Estimates, from a fitted model

For each compound: ML-estimated thermal conductivity [W/(m K)]; ML-estimated heat of formation [eV/atom]; ML-estimated characteristic Debye temperature [kelvin]; ML-estimated volume per atom [Å³ per atom]
Na3Au2I6Cl3: 0.470 -0.78 118 33
NiPSe: 18.5 -0.38 363 15.5
HgNd2Se4: 0.93 -1.59 183 28
BiNaSO: 1.20 -1.15 230 19.5
Ag3SbSe3: 0.258 -0.18 116 24
YSm3O6: 4.14 -3.82 393 15.6
Co3Zr3Sb4: 6.1 -0.70 370 18.5
SiAg2HgTe4: 0.498 -0.14 146 30